| compound | theory | remark | modulus of elasticity in tension [GPa] |
|---|---|---|---|
| amorphous B0.75W0.18H0.07 (ρ = 1.987 g/cm³) | ML-r2SCAN+rVV10 | a learned potential made the glass | 236 |
| amorphous Al50Ca38Sr12 oxynitride with 25% N | ML-r2SCAN+rVV10 | a learned potential made the glass | 101 |
| amorphous Te0.92In0.08 | ML-r2SCAN+rVV10 | a learned potential made the glass | 20.0 |
| amorphous B0.42Se0.32H0.26 (ρ = 2.081 g/cm³) | ML-r2SCAN+rVV10 | a learned potential made the glass | 77 |
| amorphous Al56In44 oxide | ML-r2SCAN+rVV10 | a learned potential made the glass | 127 |
| amorphous Se0.76Si0.13Nb0.11 | ML-r2SCAN+rVV10 | a learned potential made the glass | 15.1 |
| amorphous Ta0.82Ni0.18 | ML-r²SCAN | a learned potential made the glass; the modulus is about 15% above a fully relaxed glass's | 140 |
| amorphous Hf71Zr23Si6 oxynitride with 23% N | ML-r2SCAN+rVV10 | a learned potential made the glass | 153 |
| amorphous Te0.67S0.24Ta0.09 | ML-r2SCAN+rVV10 | a learned potential made the glass | 20.6 |
| amorphous La0.88Si0.12 | ML-r2SCAN+rVV10 | a learned potential made the glass | 30.4 |
| amorphous Fe58P16W19B7 | ML-r²SCAN | a learned potential made the glass; the modulus is about 15% above a fully relaxed glass's | 164 |
| amorphous Al0.56Si0.36Mg0.08O1.64 | ML-r2SCAN+rVV10 | a learned potential made the glass | 109 |